Surrogate-model predictions

Compound  Functional  Remark  Ideal work of separation [J m-2]
monoclinic MgWO4(010) with a hexagonal BaNiO3(11-20) overlayer  ML-estimated r2SCAN+rVV10  -  1.2
C2/m Ni3Sn4(001) on Pm-3m UO3(100)  ML-estimated r2SCAN+rVV10  this method failed a lab check: work of separation  0.9
tetragonal Ta2Si(211) with a hexagonal Pt2B(0001) overlayer  ML-estimated r2SCAN+rVV10  -  4.4
monoclinic CaGa4O7(20-1) with a rhombohedral MgCO3(10-14) overlayer  ML-estimated r2SCAN+rVV10  -  0.7
Fm-3m NaCl(100) on P41212 MgAs4(101)  ML-estimated r2SCAN+rVV10  -  0.4
face-centered cubic Ac(111) with a cubic NbO(100) overlayer  ML-estimated r2SCAN+rVV10  -  1.9
InSe(0001) (P63/mmc) with an orthorhombic Y3Ge4(001) overlayer  ML-estimated r2SCAN+rVV10  this method failed a lab check: work of separation  0.7
P63/mmc Ti(10-11) on P4mm PbTiO3(100)  ML-estimated r2SCAN+rVV10  this method failed a lab check: work of separation  3.5
orthorhombic Ag2O3(010) with a cubic InP(110) overlayer  ML-estimated r2SCAN+rVV10  -  4
cubic ScSb(100) with a B2 TbZn(111) overlayer  ML-estimated r2SCAN+rVV10  -  1.8
trigonal Ta2C(0001) with a face-centered cubic Ac(111) overlayer  ML-estimated r2SCAN+rVV10  -  2.8
hexagonal LaCu2(0001) with a tetragonal TiGa3(001) overlayer  ML-estimated r2SCAN+rVV10  -  2.7